## monoclinic LaIn$_2$B$_4$As$_3$O$_{18}$ in C2/c, (110) surface plane
ML-r2SCAN results
surface energy γ: 0.77 J m-2